Calculated results with some random noise added

[approximate HSE06] 4H-SiC [P63mc], O on C's site next to Si on C's site: pairing energy (energy cost of separating the pair) for (O_{C}–Si_{C})^2+ from O_{C}^2+ + Si_{C}^0 = -0.07 eV
[approximate HSE06] monoclinic HfO2 [P21/c], La on Hf's site next to Zr on Hf's site: pairing energy (energy cost of separating the pair) for (La_{Hf}–Zr_{Hf})^0 from La_{Hf}^0 + Zr_{Hf}^0 = 0 eV
[approximate HSE06] alpha-quartz SiO2 [P3221], Sn on Si's site next to interstitial Na: pairing energy (energy cost of separating the pair) for (Sn_{Si}–Na_{i})^0 from Sn_{Si}^- + Na_{i}^+ = 0.93 eV
[approximate HSE06] alpha-Al2O3 [R-3c], N on O's site next to Zn on Al's site: charge-state transition level (2+/0) referenced to the VBM = 1.78 eV
[approximate HSE06] diamond cubic Si [Fd-3m, #227], zinc–silicon complex (Zn_{Si}–Si_{i}) (remark: Zn_Si–Si_i(0) has rearranged away from the named sites): pairing energy (energy cost of separating the pair) for (Zn_{Si}–Si_{i})^0 from Zn_{Si}^2- + Si_{i}^2+ = 2.9 eV